Estimates, from a fitted model

# ML-estimated formation enthalpy [eV/atom]; ML-estimated θ_D [K]; ML-estimated volume per atom [Å³]
LaHo₃O₄F₄ | -4.23, 400, 13.80
Li₂Hg₃Se₄ | -0.61, 170, 23.8
SrH₄SO₆ | -1.75, 340, 10.72
Y2Te3 | -1.61, 210, 33.5
SrY₂CuO₅ | -3.08, 450, 13.20
CeMg₄ | -0.10, 270, 26.6
Al₃Au | -0.31, 320, 16.88
Cs4EuI6 | -1.79, 100, 51.4
CsMn₂ | 0.18, 140, 31.3
As₃Pb₂ | -0.03, 170, 25.9
CrFeO4 | -1.72, 470, 12.28
CsSrH₃ (Pm3̄m, cubic) | -0.48, 230, 22.9
NaBi₃ | -0.20, 110, 30.5
strontium fluorosilicate | -3.81, 370, 12.12
Ti₃B₅ | -1.07, 1100, 9.04
Ga₃Pt | -0.47, 280, 16.81
HHo | -0.61, 290, 16.08
SrPt₃ | -0.58, 230, 18.52
TeSiO₄ (I4₁/amd, tetragonal) | -2.09, 410, 12.98
Cl₅Sn | -0.96, 140, 31.6
CsLaO₂ (R3̄m, rhombohedral) | -2.86, 270, 21.2
Mg(HSO₃)₂ | -1.61, 410, 11.88
RbReS₄ | -0.68, 150, 27.1
Al₃NbO₇ | -3.24, 690, 10.55
Mg₈AsN₇ | -0.82, 650, 12.21
CeHf2O6 | -3.77, 430, 12.53
Zn₅NbGd₃O₁₂ | -2.74, 420, 12.71
NSe₄N₃ (Pmna, orthorhombic) | 0.60, 170, 19.59
Co(PO₂)₂ | -1.90, 410, 12.78
GaPb3 (Pm-3m) | -0.03, 110, 27.8
H₀.₇O₀.₃Br | -0.38, 140, 20.9
LiHoCl₄ (I4₁/a, tetragonal) | -2.44, 230, 23.0